Machine-learning estimates for real and hypothetical materials (not simulated directly)

compound, symmetry, system, theory, remark, result
InSb, P6₃mc, chromium substituting for antimony, "an ML model of the study of a defect (r2SCAN+rVV10, against HSE06's band edges)", further charges may be stable, defect formation enthalpy at mid-gap E_F under the growth conditions most favourable to the defect 1.9 eV
tetragonal Pt₂Si(101) with a cubic Rb₂O(111) overlayer, -, -, ML-r2SCAN+rVV10, this method failed a lab check, work of separation per unit area 0.8 J/m2
Rb₈Au₃Zr₃, Immm, -, ML-DFT (r2SCAN), -, E_f -0.1 eV/atom
Zn₃MgSe₄, Pmn2₁, zinc vacancy defect, ML-r2SCAN with HSE06 band edges, further charges may be stable, (0/1−) charge transition level above the VBM 0.8 eV
Cd₄MgTe₅, I4̄m2, titanium substituting for magnesium, ML-hybrid DFT (HSE06), further charges may be stable, (1+/0) charge transition level above the VBM 0.9 eV
PdSi3O8, C2/c, (100) surface, ML-RPBE, -, carbon adsorption energy calculated with the RPBE functional 3.4 eV
"In₀.₁₈₇₅Ga₀.₈₁₂₅As₀.₂₅Sb₀.₇₅–Ga₀.₂₅Al₀.₇₅Sb heterointerface, coherently strained to (001)-oriented GaAs", -, -, ML-HSE06 + spin-orbit coupling, this method failed a lab check, valence band offset of In₀.₁₈₇₅Ga₀.₈₁₂₅As₀.₂₅Sb₀.₇₅ with respect to Al₀.₇₅Ga₀.₂₅Sb 0.2 eV
crystalline ZrCd on amorphous Al2O3 with 4.5 O/nm² between them, -, -, ML-DFT (r2SCAN), a learned potential made the glass; this method failed a lab check, metal gate effective work function 3.9 eV
InNi₂La, Pmma, "neutral lanthanum vacancy defect, La-rich regime", ML-DFT (r2SCAN), -, defect formation energy 3.2 eV
WSrP₂, P6̄m2, -, ML-DFT (r2SCAN), -, predicted band-gap energy 0.0 eV
(121) RhTi₃N surface, Imma, -, ML-DFT (r2SCAN), -, work function φ 2.9 eV
CuY₃GeS₇, P6₃, "nitrogen at an interstitial site, under the most favorable growth conditions for the defect", ML-r2SCAN with HSE06 band edges, further charges may be stable, defect formation energy E^f for a mid-gap Fermi level 3.2 eV
Sr₀.₇₁Zr₀.₁₈Nb₀.₁₁O₁.₃₄₅ glass, -, -, ML-r2SCAN+rVV10, a learned potential made the glass, elastic modulus (E) 63 GPa
Y5Ga4, Pnma, -, ML-DFT (r2SCAN), -, shear modulus of elasticity 36 GPa
amorphous Hf75Si13La12 oxynitride with 21% N, -, -, ML-r2SCAN with HSE06's shift, a learned potential made the glass; this method failed a lab check, predicted Tauc band gap 4.1 eV
TiO₂(110) (P4₂/mnm)/rhombohedral Ba₂PCl(101̄4), -, -, ML-r2SCAN+rVV10 with HSE06 band edges, -, valence band offset of TiO₂ with respect to Ba₂PCl -2.6 eV
Zn₃CdTe₄, P4̄3m, lithium substituting for zinc, ML-hybrid DFT (HSE06), further charges may be stable, (0/1−) charge transition level above the VBM 0.1 eV
Cs2KSiF7, P4/mbm, -, ML-r2SCAN+rVV10, -, electron band mass 0.5 m0
CuMnN, P4̄m2, -, ML-DFT (r2SCAN), -, predicted band-gap energy 0.0 eV
WRbCsS₄, P2₁/m, -, ML-r2SCAN+rVV10, -, hole mass 1.7 m0
Mg3MoN4, Pmn21, La on Mg's site, ML-hybrid DFT (HSE06), further charges may be stable, (0/1−) charge transition level above the VBM 3.9 eV
UPtGe2, C2/m, -, ML-DFT (r2SCAN), -, bulk modulus 115 GPa
MoSc₁₅Mn₈O₃₂, R3̄m, -, ML-DFT (PBEsol), -, bulk modulus 158 GPa
AlY₃Si₆N₁₈, Cm, -, ML-DFT (r2SCAN), -, high-frequency dielectric constant 4.6